Machine-learning estimates, not calculations

{"formula": "wurtzite GaN", "sg": "P63mc", "case": "complex of a K_i interstitial and a N interstitial", "xc": "ML-estimated HSE06", "fixed-charge binding energy (q = +2) [eV]": -0.39}
{"formula": "diamond cubic Si", "sg": "Fd-3m", "case": "interstitial Si next to interstitial vanadium (V, which isn't a vacancy)", "xc": "ML-estimated HSE06 hybrid DFT", "pair binding energy (Si(i)[0] + vanadium(i)[+] → (Si(i)–vanadium(i))[+], > 0 is attractive) [eV]": 2.25}
{"formula": "Hf0.5Zr0.5O2 in hafnia's polar orthorhombic form, with Hf and Zr in alternate (001) planes", "case": "Fe substituting for Hf directly beside the Ga-on-O substitution", "xc": "ML-estimated HSE06", "pair binding energy (Fe_Hf(0) + Ga_O(+5) → Fe_Hf–Ga_O(+5)) [eV]": 1.48}
{"formula": "wurtzite AlN", "case": "nearest-neighbor pair of a Co_i interstitial and Sn substituting for Al", "xc": "ML-estimated HSE06", "fixed-charge binding energy for Sn_Al(-1) + Co_i(-1) → Sn_Al–Co_i(-2) [eV]": 0.83}
{"formula": "4H-SiC", "sg": "P63mc", "case": "nearest-neighbor pair of an extra, interstitial F atom and substitutional Ag on the Si sublattice", "xc": "surrogate HSE06", "binding energy at E_F = mid-gap [eV]": 0.65}
{"formula": "α-quartz SiO2", "case": "substitutional lutetium on the silicon sublattice paired with phosphorus substituting for silicon", "xc": "ML-estimated HSE06", "binding energy associated with Lu_Si(-1) + P_Si(+1) → Lu_Si–P_Si(0) [eV]": 1.57}
{"formula": "diamond-cubic Ge", "sg": "Fd-3m", "case": "substitutional La on the Ge site paired with a single Ga atom replacing Ge at nearest-neighbour distance", "xc": "ML-predicted HSE06", "binding energy at E_F = the valence band's top [eV]": 0.82}
{"formula": "cubic Y2O3", "case": "Zn on Y's site next to Zn on Y's site", "xc": "estimated HSE06", "pair binding energy (Zn_Y(0) + Zn_Y(0) → Zn_Y–Zn_Y(0)) [eV]": 1.11}
{"formula": "monoclinic ZrO2", "case": "In substituting for Zr next to the Ca_Zr substitutional defect", "xc": "estimated HSE06", "binding energy (positive if they attract) (between neutral defects) [eV]": 0.82}
{"formula": "alpha-Al2O3", "case": "Si_O-H_i pair", "xc": "ML-predicted HSE06", "energy gain upon Si_O(+4) + H_i(+1) → Si_O–H_i(+5) [eV]": -0.57}
{"formula": "zinc-blende GaAs", "case": "Li interstitial as a nearest neighbour of H at an interstitial site", "xc": "ML-estimated HSE06", "association energy for H_i(+1) + Li_i(+1) → H_i–Li_i(+2) [eV]": -0.23}
{"formula": "monoclinic HfO2", "case": "Ca on Hf's site next to interstitial Na", "xc": "surrogate HSE06", "binding energy of the neutral pair [eV]": 4.49}
{"formula": "zinc-blende InP", "case": "Be-on-In substitution paired with the C-on-P substitution at nearest-neighbour distance", "xc": "ML-predicted HSE06", "pair binding energy (Be_In(-1) + C_P(-1) → Be_In–C_P(-2)) [eV]": -0.63}
{"formula": "bixbyite In2O3", "case": "B on In's site next to Mg on In's site", "xc": "ML-estimated HSE06", "binding energy (positive if they attract) (between neutral defects) [eV]": 0.51}
{"formula": "rutile SnO2", "case": "Br_O-C_Sn pair", "xc": "estimated HSE06", "binding energy of the pair in charge state +5 [eV]": 1.55}
{"formula": "wurtzite ZnO", "case": "B on Zn's site next to interstitial O", "xc": "ML-HSE06", "charge-neutral pair binding energy [eV]": 0.68}
{"formula": "InGaZnO4", "sg": "P2/m", "case": "one Y atom in place of a host Ga atom as a nearest neighbour of a single Zn atom replacing Ga, an ordered alloy", "xc": "estimated HSE06", "binding energy (positive if they attract) (Y_Ga(0) + Zn_Ga(0) → Y_Ga–Zn_Ga(0)) [eV]": 0.15}
{"formula": "cubic ZnSe", "case": "F on Se's site next to a vacancy of Zn", "xc": "estimated HSE06", "energy gain upon F_Se(+1) + v_Zn(-1) → F_Se–v_Zn(0) [eV]": 1.21}
{"formula": "cubic diamond (C)", "case": "substitutional vanadium paired with Cu at an interstitial site", "xc": "ML-estimated DFT-HSE06", "pair binding energy (neutral defects, isolated defects minus complex) [eV]": 2.35}
{"formula": "β-Si3N4", "sg": "P63/m", "case": "complex of boron replacing a silicon atom and beryllium on the silicon site", "xc": "estimated HSE06", "binding energy (positive if they attract) (B_Si(-1) + Be_Si(-2) → B_Si–Be_Si(-3)) [eV]": -1.24}
{"formula": "α-quartz GeO2", "case": "first-neighbour pair formed by S on the O sublattice and the N-on-O substitution", "xc": "estimated HSE06", "binding energy for all-neutral constituents [eV]": 0.39}
{"formula": "cuprite Cu2O", "case": "Ca_Cu-Mg_Cu complex", "xc": "ML-estimated HSE06", "binding energy (positive if they attract) (Ca_Cu(+1) + Mg_Cu(+1) → Ca_Cu–Mg_Cu(+2)) [eV]": -0.12}